C<sub>6</sub>Hf<sub>5</sub>Sc (C2/m), (10-1) surface | ML-r²SCAN | E<sub>vac</sub> − E<sub>F</sub>: 4.48 eV